Estimates, from a fitted model

Columns: ML-estimated Debye temperature [K]; ML-estimated volume per atom [Å³]; ML-estimated highest Raman-active frequency [THz]
TmCo₄B₄, 575, 9.77, 22
Ba2TeSe, 185, 39.0, 3.6
Cd₅InAs₃, 178, 24.6, 6.0
YCoGe₃, 337, 17.54, 9.1
Sm6Mn3Fe3Si2O22, 459, 11.99, 26
Se₀.₁Ti₀.₉O₂, 593, 11.42, 27
MoS₁.₉Se₀.₁ (P6₃/mmc), 311, 17.80, 14
BaV₂ZnO₇, 333, 14.03, 29
Sr₃YbYSe₆, 227, 27.8, 6.8
Al0.03Tl0.97, 77.6, 28.5, 3.5
TbGe₆Mo₆, 465, 16.12, 9.9
MgCd₂As₂, 231, 22.7, 6.7
Y₀.₄Zr₀.₆, 252, 26.6, 5.7
PrSi0.53Os2.47C, 305, 15.31, 21
BaPr2Te4, 175, 36.3, 4.7
Zr4Si6Rh7, 457, 14.97, 12
Nb₀.₃₇Ta₀.₆₃ (Im-3m), 256, 18.01, 6.1
Pb₀.₁Sn₀.₉Se₀.₂₁Te₀.₇₉, 193, 31.0, 2.4
Bi₆H₂C₂O₁₃, 255, 13.34, 63
TmNiC (P4₂/mmc), 335, 14.06, 24
CuNbRbTe₃ (Pnma), 152, 30.0, 7.4
Ce₃Al₃Sb₄, 236, 27.2, 9.2
Sn4Ru, 256, 22.3, 6.1
SrFe₂Se₂S, 228, 22.5, 11
NaCu3Mn4O12, 605, 9.33, 20
LaCaCoO₄, 450, 12.48, 21
Ag₅Sb₂, 180, 19.51, 4.5
YV₆Al₆, 535, 15.69, 12
YbP₁₂Ru₄, 539, 15.10, 15
PrPd₂Zn₂₀ (Fd-3m), 336, 15.49, 7.9
Pt₀.₉₅Pd₀.₀₅, 240, 15.04, 6.0
Al₂Ge₆Be₃O₁₈, 602, 12.03, 32